compound  theory  remark  Young's modulus [GPa]
a-Hf<sub>0.67</sub>Zr<sub>0.23</sub>Si<sub>0.1</sub>O<sub>0.8</sub>N<sub>0.8</sub>  ML-r2SCAN+rVV10  a learned potential made the glass  159
a-Al<sub>2</sub>O<sub>3</sub>-La<sub>2</sub>O<sub>3</sub>-BaO (molar ratio 32.6:22.5:45)  ML-r2SCAN+rVV10  a learned potential made the glass  68
a-Si<sub>0.69</sub>Y<sub>0.22</sub>Al<sub>0.09</sub>O<sub>1.08</sub>N<sub>0.51</sub>  ML-r2SCAN+rVV10  a learned potential made the glass  123
amorphous Fe59Co23Zr18  ML-r2SCAN  a learned potential made the glass; the modulus is about 15% above a fully relaxed glass's  129
a-Y<sub>66</sub>H<sub>26</sub>N<sub>8</sub> (mass density 1.966 g cm⁻³)  ML-r2SCAN+rVV10  a learned potential made the glass  52.2
amorphous Ta<sub>79</sub>Cu<sub>21</sub> alloy  ML-r2SCAN  a learned potential made the glass; the modulus is about 15% above a fully relaxed glass's  132
a-HfO<sub>2</sub>-Al<sub>2</sub>O<sub>3</sub>-Nb<sub>2</sub>O<sub>5</sub>-SiO<sub>2</sub> (molar ratio 58.8:13.8:11.2:16.2)  ML-r2SCAN+rVV10  a learned potential made the glass  121
amorphous P<sub>10</sub>W<sub>90</sub> alloy  ML-r2SCAN  a learned potential made the glass; the modulus is about 15% above a fully relaxed glass's  227
a-PbO-Ta<sub>2</sub>O<sub>5</sub>-TiO<sub>2</sub> (molar ratio 59.6:24.2:16.1)  ML-r2SCAN+rVV10  a learned potential made the glass  49.9
amorphous Ta83Ga17 oxide  ML-r2SCAN+rVV10  a learned potential made the glass  89
amorphous Sb29Lu18Te53  ML-r2SCAN+rVV10  a learned potential made the glass  27.2
a-H<sub>55</sub>Nb<sub>45</sub> (mass density 1.543 g cm⁻³)  ML-r2SCAN+rVV10  a learned potential made the glass  103
a-SiO<sub>2</sub>-P<sub>2</sub>O<sub>5</sub>-CaO (molar ratio 69.6:26.6:3.8)  ML-r2SCAN+rVV10  a learned potential made the glass  57
amorphous Fe<sub>53</sub>Ni<sub>26</sub>Ta<sub>21</sub> alloy  ML-r2SCAN  a learned potential made the glass; the modulus is about 15% above a fully relaxed glass's  147
amorphous Zr57Ni30Ti13 oxide  ML-r2SCAN+rVV10  a learned potential made the glass  132
a-Te<sub>39</sub>Se<sub>27</sub>Ge<sub>20</sub>Ga<sub>14</sub>  ML-r2SCAN+rVV10  a learned potential made the glass  23.6
amorphous Y59Si28Ba13 oxide  ML-r2SCAN+rVV10  a learned potential made the glass  87
amorphous Ge13Se75Te12  ML-r2SCAN+rVV10  a learned potential made the glass  13.6
amorphous Co76Ti24 oxide  ML-r2SCAN+rVV10  a learned potential made the glass  113
a-Se<sub>69</sub>S<sub>18</sub>Zr<sub>13</sub>  ML-r2SCAN+rVV10  a learned potential made the glass  16.4
a-S<sub>46</sub>Sn<sub>35</sub>In<sub>19</sub>  ML-r2SCAN+rVV10  a learned potential made the glass  35.6
amorphous W<sub>61</sub>Zr<sub>39</sub> alloy  ML-r2SCAN  a learned potential made the glass; the modulus is about 15% above a fully relaxed glass's  125
a-Ti₀.₉₆B₀.₀₄O₀.₆₈₁N₀.₈₆₆  ML-r2SCAN+rVV10  a learned potential made the glass  162
a-Ta<sub>2</sub>O<sub>5</sub>-Y<sub>2</sub>O<sub>3</sub> (molar ratio 91:9)  ML-r2SCAN+rVV10  a learned potential made the glass  92
a-Si<sub>0.55</sub>B<sub>0.45</sub>O<sub>1.55</sub>N<sub>0.15</sub>  ML-r2SCAN+rVV10  a learned potential made the glass  51.2
a-Al<sub>2</sub>O<sub>3</sub>-Ta<sub>2</sub>O<sub>5</sub> (molar ratio 79:21)  ML-r2SCAN+rVV10  a learned potential made the glass  145
amorphous Al53Si27Hf20 oxynitride with 36% N  ML-r2SCAN+rVV10  a learned potential made the glass  164
a-As<sub>39</sub>Ge<sub>36</sub>S<sub>15</sub>Sb<sub>10</sub>  ML-r2SCAN+rVV10  a learned potential made the glass  43.8
amorphous Ga13Si5Te36Se46  ML-r2SCAN+rVV10  a learned potential made the glass  19.7
amorphous Fe<sub>62</sub>B<sub>20</sub>W<sub>18</sub> alloy  ML-r2SCAN  a learned potential made the glass; the modulus is about 15% above a fully relaxed glass's  189
a-Se<sub>51</sub>Sb<sub>27</sub>S<sub>15</sub>Zn<sub>7</sub>  ML-r2SCAN+rVV10  a learned potential made the glass  20.9
a-In<sub>2</sub>O<sub>3</sub>-Ga<sub>2</sub>O<sub>3</sub>-SiO<sub>2</sub>-GeO<sub>2</sub> (molar ratio 36.7:30:21.7:11.7)  ML-r2SCAN+rVV10  a learned potential made the glass  101